Surrogate-model predictions

surrogate r2SCAN+rVV10 gives cubic BaO(100) deposited on tetragonal InGaP2(001) [zincblende (100)] a work of separation (WoS) of 1.3 J m⁻².
surrogate r2SCAN+rVV10 predicts that tetragonal Sn(110) deposited on tetragonal Sr2Nb5O9(001) has a work of separation (WoS) of 1.1 J m⁻².
surrogate r2SCAN+rVV10 gives P63/m Nb3S4(10-10) on Fm-3m PbTe(110) (remark: this method failed a lab check: work of separation) a work of separation (WoS) of 1.2 J m⁻².
surrogate r2SCAN+rVV10 gives CuPd(110) on BaO-ended BaTiO3(001) (cubic perovskite structure) (remark: this method failed a lab check: a work of adhesion's change between two substrates) an interfacial cleavage energy of 0.9 J m⁻².
surrogate r2SCAN+rVV10 predicts that hexagonal La(0001) deposited on cubic CsHgF3(100) (remark: this method failed a lab check: work of separation) has a work of separation (WoS) of 5.2 J m⁻².
surrogate r2SCAN+rVV10 predicts that P-6m2 LiPd(0001) on F-43m ScNiBi(110) (remark: this method failed a lab check: work of separation) has a work of separation (WoS) of 2.3 J m⁻².
surrogate r2SCAN+rVV10 predicts that orthorhombic K2Se3(100) deposited on zinc-blende ZnTe(110) has a work of separation (WoS) of 0.6 J m⁻².
surrogate r2SCAN+rVV10 predicts that Pm-3m CsCl(110) on Fm-3m Rb2O(110) has a work of separation (WoS) of 0.4 J m⁻².
surrogate r2SCAN+rVV10 predicts that WC-type ZrTe(11-20) deposited on orthorhombic CrB(111) has a work of separation (WoS) of 2.3 J m⁻².
surrogate r2SCAN+rVV10 gives Cmcm YGe(111) on P63mc AlN(11-20) (remark: this method failed a lab check: work of separation) a work of separation (WoS) of 1.5 J m⁻².
surrogate r2SCAN+rVV10 gives tetragonal TiAl(110) deposited on orthorhombic Sb2Se3(101) (remark: this method failed a lab check: work of separation) a work of separation (WoS) of 1.6 J m⁻².
surrogate r2SCAN+rVV10 gives I4/mmm TiAl3(112) on P4/mmm PdHg(101) a work of separation (WoS) of 2.7 J m⁻².
surrogate r2SCAN+rVV10 gives trigonal SrMg2As2(0001) deposited on tetragonal MgF2(100) a work of separation (WoS) of 0.5 J m⁻².
surrogate r2SCAN+rVV10 predicts that tetragonal NbAs(101) deposited on hexagonal Tm(0001) has a work of separation (WoS) of 3.8 J m⁻².
surrogate r2SCAN+rVV10 gives cubic antiperovskite Ca3PN(100) deposited on tetragonal LaOCl(001) a work of separation (WoS) of 0.4 J m⁻².
surrogate r2SCAN+rVV10 predicts that hcp Er(10-11) deposited on cubic HoTl(110) has a work of separation (WoS) of 2.3 J m⁻².